Output of a DFT surrogate.

Within ML-r2SCAN, melt-quenched amorphous germanium-arsenic-antimony-tellurium (51 at.% Ge, 13 at.% As, 7 at.% Sb and 29 at.% Te) (remark: a learned potential made the glass) is found to have a static dielectric constant of 28.4.
Within ML-r2SCAN, melt-quenched amorphous Al₁₇Zr₁₆.₃Hf₂.₉O₆₃.₈ (remark: a learned potential made the glass) is found to have a static dielectric constant of 16.4.